ML-r2SCAN meta-GGA gives K5BaCd2CuH12 [R-3m] a static k value of 9.2. ML-r2SCAN and HSE06 gives KMgHF2 [P4/mmm, tetragonal] a static k value of 6.9. ML-r2SCAN+U and HSE06 gives BaCoF5 [C2/m] a static k value of 10.2. ML-r2SCAN meta-GGA predicts that double perovskite Ba2HoSbO6 has a static k value of 21.0. ML-r2SCAN and r2SCAN+rVV10 predicts that K2Y2BeZnCl12 [P-31c] has a static k value of 5.87. ML-r2SCAN meta-GGA predicts that GaNbO4 [Cmmm, orthorhombic] has a static k value of 75. ML-r2SCAN0 gives Sr11Hf3Te6O35 [P4332, cubic] a static k value of 15.8. ML-r2SCAN meta-GGA gives Y(OH)Se [P21/m, monoclinic] a static k value of 12.2. ML-r2SCAN meta-GGA predicts that Ca2TiO4 [Pbam, orthorhombic] has a static k value of 50.3. ML-r2SCANh predicts that PtSe2 [Pnma, orthorhombic] has a static k value of 17.2. ML-r2SCAN meta-GGA predicts that Ag2SnSiTe4 [Pmn21] has a static k value of 18.7. ML-r2SCAN meta-GGA predicts that CaNbF7 [P21/m, monoclinic] has a static k value of 10.4. ML-PBEsol+U predicts that CaGeW4O13 [P2/c, monoclinic] has a static k value of 26.7. ML-r2SCAN meta-GGA predicts that Ag4Sb2S7 [C2/c, monoclinic] has a static k value of 13.1. ML-PBE0 predicts that KScHf2O6 [R-3] has a static k value of 11.8. ML-r2SCAN meta-GGA gives ordered Cs1.8Rb1.2SbO4 [C2/m, monoclinic] a static k value of 9.7. ML-r2SCAN+rVV10 gives Cd5OTe4 [I-4m2, tetragonal] a static k value of 13.1. ML-HSE06 hybrid DFT predicts that AgGa3As2Te2 [P-4m2, tetragonal] has a static k value of 12.2. ML-r2SCAN+U and HSE06 gives MnPtF6 [P-1, triclinic] a static k value of 5.50. ML-r2SCAN+U and HSE06 gives Li2Mg3Ni2AlO8 [P-1, triclinic] a static k value of 12.6. ML-r2SCAN meta-GGA predicts that Sr3Ga2As4 [C2/c] has a static k value of 17.7. ML-r2SCAN meta-GGA gives Na2PdF4 [P21/c, monoclinic] a static k value of 5.19. ML-HSE06 hybrid DFT predicts that ZnTiTa2O8 [C2/c, monoclinic] has a static k value of 31.6. ML-r2SCAN, with HSE06's ε∞ gives RbTl2ScF6 [P21/c] a static k value of 15.9.